Estimates, from a fitted model

compound | ML-estimated band gap [electronvolts]
SrCe2S4, 2.10
Ca3Ga0.4B1.6N4, 3.62
CsNbMoO6 (space group Fd-3m), 3.21
Dy4WAu2O12, 2.52
MnO0.9F0.1, 4.19
La4Fe0.4Pt0.6Sb2S10, 1.05
F0.01Cl0.99, 3.49
H4Se10S4N4, 2.17
Sc0.44Ga0.56NbO4, 4.35
Gd2Si0.1Ge1.9O7, 5.37
Cs2Ti0.98Mo0.02Cl6 (space group Fm-3m), 2.24
K5GaO4, 3.44
Mg2SmInSe5 (space group Cmc21), 2.12
Sn3AsO5F (space group P21/c), 2.71
AgHg2InSe4, 0.43
CeGa0.2B4.8NO11, 3.95
LaY3As2O9, 3.74
Rb2Hg2PtBr8, 2.42
AsCrDy2S6 (space group Pnma), 1.23
Cr0.97Ni0.03TaO4, 2.90
Li2Ti(OH)6, 4.58
KEuBr3, 3.02
TlGePdS8In3, 2.07
Sn0.21Pb0.79Se, 0.05
Be3Fe2Ge6O18, 3.48
Ge0.75Sn0.25Sb4Te7, 0.38
Ti3Sb4Ni5O21, 2.67
Ir0.134Co0.536S2, 1.09
TlDyS2, 2.01
K2NiSn3S8, 1.73
BaAlBiO3F2, 3.88
CsAs0.25P0.75F6, 8.35